Machine-learning estimates (not calculations)

We ran ML-r2SCAN+rVV10 on a (110)-oriented Ag2GeTe2S surface (Cmc21, #36) (from the bulk band edges) and found that its ionization potential is 5.20 eV.
We ran ML-r2SCAN+U on a (10-11)-oriented iron(III) selenite surface (P63/m, #176) (from the bulk band edges) and found that its ionization potential is 7.08 eV.
When a (011)-oriented lutetium orthotantalate surface (P2/c, #13) (from the bulk band edges) is calculated with ML-DFT (r2SCAN), the ionization potential is 6.45 eV.
When the (100) surface of Zr2OSe3 (Pnma) (from the bulk band edges) is calculated with ML-hybrid DFT (HSE06), the ionization potential is 5.97 eV.
We ran ML-DFT (r2SCAN) on a (010)-oriented C13H15N3O3 surface (Cc, #9) (from the bulk band edges) and found that its ionization potential is 5.40 eV.
We ran ML-DFT (r2SCAN) on the (010) surface of Sc2S3 (Fddd) (from the bulk band edges) and found that its ionization potential is 5.79 eV.
When the (11-23) surface of Mg2Ti7O16 (R-3) (from the bulk band edges) is calculated with ML-DFT (r2SCAN), the ionization potential is 7.42 eV.
When a (101)-oriented KNaGdScS4 surface (P2/m, #10) (from the bulk band edges) is calculated with ML-hybrid DFT (HSE06), the ionization potential is 5.30 eV.